Machine-learning estimates, not calculations

Q: What does estimated HSE06 give for Al in place of one N atom paired with substitutional P on the N sublattice in wurtzite AlN (remark: shallow levels aren't counted)?
A: The CBM-referenced depth of ε(+4/+2) is 3.8 eV.

Q: What does ML-estimated HSE06 give for Zr on the Hf sublattice next to an interstitial Li atom in HfZrO4 in Pc (an ordered alloy) (remark: shallow levels aren't counted)?
A: The -1/-2 level below the conduction band minimum is 0.21 eV.

Task: estimate the ML-HSE06 result for Be substituting for Si next to N substituting for O in α-quartz SiO2 (remark: shallow levels aren't counted).
Answer: energy of the +2/+1 transition below the conduction band bottom 6.73 eV

Q: What does ML-HSE06 give for As on N's site next to interstitial Cl in wurtzite GaN (remark: shallow levels aren't counted)?
A: The +1/0 transition level relative to the CBM (downward) is 0.76 eV.

Q: What does ML-HSE06 give for Ca on Ga's site next to Li on Zn's site in InGaZnO4 in P2/m (an ordered alloy) (remark: shallow levels aren't counted)?
A: The ε(-1/-2) measured down from the conduction band edge is 1.71 eV.

Q: What does surrogate HSE06 give for Cd on Ga's site next to interstitial Cr in zinc-blende GaAs (remark: shallow levels aren't counted)?
A: The E_C − ε(+1/0) is 0.88 eV.

Q: What does ML-estimated HSE06 give for the Si interstitial in the first coordination shell of a single Ni interstitial in silicon (remark: shallow levels aren't counted)?
A: The CBM-referenced depth of ε(+2/0) is 0.65 eV.

Q: What does estimated HSE06 give for an extra, interstitial K atom beside interstitial H in β-Si3N4 in P63/m (remark: shallow levels aren't counted)?
A: The transition level below conduction band (+2/0) is 3.31 eV.

Task: estimate the ML-HSE06 result for N substituting for O next to a P_Hf substitution in monoclinic HfO2 (remark: shallow levels aren't counted).
Answer: +3/0 transition level relative to the CBM (downward) 3.96 eV

Task: estimate the ML-HSE06 result for one Hf atom in place of a host Sc atom paired with the C interstitial at nearest-neighbour distance in cubic Sc2O3 in Ia-3 (remark: shallow levels aren't counted).
Answer: energy of the -2/-3 transition below the conduction band bottom 0.08 eV

Q: What does ML-predicted HSE06 give for lanthanum in place of one boron atom paired with substitutional yttrium on the boron sublattice in h-BN (remark: shallow levels aren't counted)?
A: The +3/+2 transition level relative to the CBM (downward) is 5.51 eV.

Q: What does ML-HSE06 give for the S monovacancy with substitutional Nb on the Mo site as its nearest neighbour in 2H-MoS2 in P63/mmc (remark: shallow levels aren't counted)?
A: The -1/-2 level below the conduction band minimum is 0.1 eV.